# Properties predicted by machine learning for known or invented materials

With ML-r2SCAN, we obtain for trigonal Rh2Al (space group No. 157) a DOS(E_F) (with SOC) of 0.59 per eV per atom.
Calculations on Ta2MnNb5B2 (space group P4/mbm) with ML-r2SCAN yield a DOS(E_F) (with SOC) of 0.7 per eV per atom.
Calculations on cubic La3Rh4Sn4 (space group No. 217) with ML-r2SCAN yield a DOS(E_F) (with SOC) of 0.42 per eV per atom.
Calculations on KEuY2Zn12Ga9 (space group P3m1) with ML-r2SCAN yield a DOS(E_F) (with SOC) of 0.26 per eV per atom.
Calculations on Au6InFe (space group C2/m) with ML-r2SCAN yield a DOS(E_F) (with SOC) of 0.37 per eV per atom.
Calculations on tetragonal Co3Ti (space group No. 139) with ML-r2SCAN yield a DOS(E_F) (with SOC) of 0.8 per eV per atom.
With ML-r2SCAN, we obtain for monoclinic Li2Nb6In3CuC3 (space group No. 9) a DOS(E_F) (with SOC) of 0.37 per eV per atom.
With ML-r2SCAN, we obtain for hexagonal Ba3MgAs4Pt4Au2 (space group No. 189) a DOS(E_F) (with SOC) of 0.41 per eV per atom.